# A fitted model's guesses for real and hypothetical materials

ML-r²SCAN run on melt-quenched amorphous Ni0.44Co0.43B0.13 (remark: a learned potential made the glass) finished: formation energy per atom = 0.05 eV per atom
ML-r²SCAN+rVV10 run on amorphous Al96Zr4 oxide (remark: a learned potential made the glass) finished: formation energy per atom = -3.24 eV per atom
ML-r²SCAN+rVV10 run on amorphous C61Te39 oxynitride with 5% N (remark: a learned potential made the glass) finished: formation energy per atom = -1.51 eV per atom
ML-r²SCAN+rVV10 run on glassy TeOxNy (O:N = 25:75) (remark: a learned potential made the glass) finished: formation energy per atom = -0.19 eV per atom
ML-r²SCAN+rVV10 run on glassy SiAlBOxNy (Si:Al:B = 67:18:15, O:N = 35:65) (remark: a learned potential made the glass) finished: formation energy per atom = -1.66 eV per atom
ML-r²SCAN+rVV10 run on glassy Hf0.54Te0.33B0.13O1.935 (remark: a learned potential made the glass) finished: formation energy per atom = -2.68 eV per atom
ML-r²SCAN+rVV10 run on amorphous Al60H12C21N7 at 1.951 g/cm³ (remark: a learned potential made the glass) finished: formation energy per atom = -0.06 eV per atom
ML-r²SCAN+rVV10 run on amorphous S41Sn35Zn24 oxide (remark: a learned potential made the glass) finished: formation energy per atom = -1.79 eV per atom
ML-r²SCAN run on melt-quenched amorphous Fe0.58Co0.23B0.17C0.02 (remark: a learned potential made the glass) finished: formation energy per atom = 0.04 eV per atom
ML-r²SCAN+rVV10 run on glassy ZrLaAlOxNy (Zr:La:Al = 67:27:6, O:N = 59:41) (remark: a learned potential made the glass) finished: formation energy per atom = -2.80 eV per atom
ML-r²SCAN run on glassy Ni0.39Nb0.1B0.51 (remark: a learned potential made the glass) finished: formation energy per atom = -0.18 eV per atom
ML-r²SCAN+rVV10 run on glassy P0.79In0.21O2.29 (remark: a learned potential made the glass) finished: formation energy per atom = -2.27 eV per atom
ML-r²SCAN+rVV10 run on glassy Hf0.07C0.93 (3.100 g/cc) (remark: a learned potential made the glass) finished: formation energy per atom = 0.56 eV per atom
ML-r²SCAN+rVV10 run on glassy TiSiZrOxNy (Ti:Si:Zr = 83:10:7, O:N = 50:50) (remark: a learned potential made the glass) finished: formation energy per atom = -2.33 eV per atom
ML-r²SCAN run on melt-quenched amorphous Mg–W (60 at.% Mg and 40 at.% W) (remark: a learned potential made the glass) finished: formation energy per atom = 0.38 eV per atom
ML-r²SCAN+rVV10 run on amorphous Ge27As32Si34Te7 (remark: a learned potential made the glass) finished: formation energy per atom = 0.09 eV per atom
ML-r²SCAN+rVV10 run on glassy Zn0.42Ge0.42W0.16O1.74 (remark: a learned potential made the glass) finished: formation energy per atom = -1.81 eV per atom
ML-r²SCAN+rVV10 run on glassy Ga0.4Lu0.32Zn0.18In0.1O1.41 (remark: a learned potential made the glass) finished: formation energy per atom = -2.48 eV per atom
ML-r²SCAN+rVV10 run on glassy SiMgAlBOxNy (Si:Mg:Al:B = 36:34:22:8, O:N = 27:73) (remark: a learned potential made the glass) finished: formation energy per atom = -1.65 eV per atom
ML-r²SCAN run on amorphous Co54B28Fe11Sc7 (remark: a learned potential made the glass) finished: formation energy per atom = -0.09 eV per atom
ML-r²SCAN+rVV10 run on amorphous Si38Hf31Sb31 oxide (remark: a learned potential made the glass) finished: formation energy per atom = -2.68 eV per atom
ML-r²SCAN+rVV10 run on glassy Sc0.38Ta0.31Hf0.31O1.965 (remark: a learned potential made the glass) finished: formation energy per atom = -3.52 eV per atom
ML-r²SCAN+rVV10 run on glassy Ge0.34Sb0.38Se0.28 (remark: a learned potential made the glass) finished: formation energy per atom = 0.02 eV per atom
ML-r²SCAN run on amorphous Fe42P44Ti14 (remark: a learned potential made the glass) finished: formation energy per atom = -0.37 eV per atom